Values estimated by a neural network for possibly hypothetical materials (not simulated directly):

ML-r²SCAN+rVV10 predicts that Ba2 C1 Li1 Rh1 (space group P$\bar{3}$m1, trigonal) has an optical reflectivity R at 633 nm of 41.0 %.
ML-DFT-r2SCAN predicts that Ge1 Se1 Sn2 (space group R$\bar{3}$m, rhombohedral) has an optical reflectivity R at 633 nm of 69.7 %.
ML-DFT-r2SCAN gives Ba3Pd4Ga7 (space group C2/m) an optical reflectivity R at 633 nm of 61.9 %.
ML-DFT-r2SCAN gives Al3 Ge2 Pt1 Sc3 (space group P$\bar{6}$2m, hexagonal) an optical reflectivity R at 633 nm of 50.7 %.
ML-DFT-r2SCAN predicts that N1 Sc3 Zr1 (space group Pm$\bar{3}$m, cubic) has an optical reflectivity R at 633 nm of 45.9 %.
ML-DFT-r2SCAN gives Ca2 Ga6 Zn3 (space group P$\bar{6}$2m, hexagonal) an optical reflectivity R at 633 nm of 57.2 %.
ML-DFT-r2SCAN predicts that Al3 Au4 La2 Zn1 (space group P$\bar{4}$m2, tetragonal) has an optical reflectivity R at 633 nm of 58.2 %.
ML-DFT-r2SCAN gives niobium monophosphide (space group P6$_{3}$/mmc, hexagonal) an optical reflectivity R at 633 nm of 54.0 %.
ML-DFT-r2SCAN predicts that In1 Mg1 Sm1 (space group P$\bar{6}$2m, hexagonal) has an optical reflectivity R at 633 nm of 59.8 %.
ML-DFT-r2SCAN predicts that Al3 La2 Rh2 (space group C2/m, monoclinic) has an optical reflectivity R at 633 nm of 53.5 %.
ML-r²SCAN+rVV10 predicts that As2 Bi3 Sb1 Y6 (space group C2/m, monoclinic) has an optical reflectivity R at 633 nm of 37.9 %.
ML-DFT-r2SCAN gives La2 Si2 Sr1 (space group P4/mbm, tetragonal) an optical reflectivity R at 633 nm of 48.5 %.
ML-DFT-r2SCAN predicts that Ga3 La2 Sn2 (space group C2/m, monoclinic) has an optical reflectivity R at 633 nm of 59.4 %.
ML-DFT-r2SCAN predicts that Ir3GeGa2 (space group P4/mmm) has an optical reflectivity R at 633 nm of 50.4 %.
ML-DFT-r2SCAN predicts that Co32 Sc8 Sn1 Ti7 (space group F$\bar{4}$3m, cubic) has an optical reflectivity R at 633 nm of 60.8 %.
ML-DFT-r2SCAN predicts that Sr3Ni2Ga3 (space group P6/mmm) has an optical reflectivity R at 633 nm of 54.9 %.